Estimates, from a fitted model

For each compound: ML-estimated Young modulus [GPa]; ML-estimated incompressibility [GPa]; ML-estimated T_m [kelvins]
ordered Hf<sub>0.5</sub>Zr<sub>0.5</sub>Ta<sub>0.5</sub>Nb<sub>0.5</sub>B<sub>2</sub> | 420 220 3047
Mn2.03Ni2Sn0.97 (P42/mnm) | 140 110 1313
CoKSb | 35 25 1011
Co<sub>1.84</sub>Ru<sub>0.16</sub>Si | 260 210 1545
Ag<sub>2</sub>S<sub>0.95</sub>Te<sub>0.05</sub> | 28 60 1043
Li2Lu2Si3 | 140 79 1620
Ti3Sn0.5Ge0.5C2 (P63/mmc) | 290 170 2372
Ti<sub>0.9</sub>Zr<sub>0.1</sub>C<sub>0.98</sub> | 440 240 3189
Ca<sub>3</sub>Se<sub>7</sub>Zr<sub>2</sub> | 65 51 1616
Fe2ZrSi2 | 260 170 1933
NiCuCr | 190 150 1365
Fe<sub>7</sub>Nb<sub>6</sub> (R-3m, no. 166) | 240 220 1772
Nb<sub>0.81</sub>Mo<sub>0.19</sub> (Im-3m, no. 229) | 120 180 2431
Nb<sub>0.57</sub>Mn<sub>2.43</sub> | 210 150 1627
Fe4Ge12Pd5Sc5Si6 | 160 130 1222
MoZrHfC<sub>3</sub> (Fm-3m, no. 225) | 430 260 3090
Ti<sub>2</sub>KS | 72 53 1554
Nb<sub>1.63</sub>Co<sub>1.37</sub> | 240 220 1653
WRu<sub>3</sub>Co<sub>2</sub>Tm<sub>2</sub> | 160 180 1699
CuC4N6 | 16 20 471
IrGeIn (P-62m, no. 189) | 150 150 1377
Hf<sub>0.46</sub>Nb<sub>0.54</sub>B<sub>2</sub> (P6/mmm, no. 191) | 553 270 3371
Ta0.8V0.2C | 505 330 3522
Gd<sub>0.98</sub>Ti<sub>0.02</sub>C | 140 100 2118
Ti0.54Ta0.209Nb0.011V0.24C | 480 270 3005
V2.74Mo0.26Si | 250 190 2220
Ta<sub>0.96</sub>Re<sub>0.04</sub> | 200 210 3022
Zr<sub>2</sub>CaLi<sub>2</sub>N<sub>2</sub> | 120 80 1581
In<sub>0.94</sub>Re<sub>0.06</sub> | 45 46 530
W<sub>0.67</sub>V<sub>2.33</sub> | 130 190 2145
Ta0.95V0.05C | 513 340 3805
TiZr<sub>4</sub>N<sub>4</sub>O | 340 230 2855